Surrogate-model predictions

According to ML-estimated HSE, a nearest-neighbor Co_i–Mn_i pair in diamond cubic silicon (space group Fd-3m, cubic) has a complex binding energy for Co_i[0] + Mn_i[0] → (Co_i-Mn_i)[0] (energy cost of separating the pair) of 0.75 eV.
At the surrogate HSE level, a nearest-neighbor Cu_Al–C_i pair in theta-aluminum oxide shows a complex binding energy for Cu_Al[-1] + C_i[+2] → (Cu_Al-C_i)[+1] (energy cost of separating the pair) of 2.48 eV.
At the estimated HSE level, B on Hf's site next to interstitial Na in HfSiO4 (space group I41/amd) shows a complex binding energy for neutral defects (energy cost of separating the pair) of 7.48 eV.
At the ML-predicted HSE level, a nearest-neighbor Sc_Hf–Ta_Hf pair in baddeleyite-type hafnia shows a complex binding energy for EF at the CBM (energy cost of separating the pair) of -0.15 eV.
At the estimated HSE level, a nearest-neighbor Ag_Si–O_i pair in 4H-silicon carbide shows a complex binding energy for Ag_Si[0] + O_i[0] → (Ag_Si-O_i)[0] (energy cost of separating the pair) of 1.13 eV.
At the ML-estimated HSE level, a nearest-neighbor Cl_As–Ti_Al pair in zinc-blende aluminum arsenide (space group F-43m, cubic) shows a complex binding energy for Cl_As[+2] + Ti_Al[0] → (Cl_As-Ti_Al)[+2] (energy cost of separating the pair) of 0.53 eV.
According to ML-estimated HSE, a nearest-neighbor C_O–Sb_Si pair in alpha-quartz silicon dioxide (space group P3221, trigonal) has a complex binding energy for C_O[0] + Sb_Si[-1] → (C_O-Sb_Si)[-1] (energy cost of separating the pair) of 3.06 eV.
According to ML-HSE, a nearest-neighbor Sr_B–V_N pair in h-boron nitride (space group P63/mmc, hexagonal) has a complex binding energy for EF at the CBM (energy cost of separating the pair) of 3.71 eV.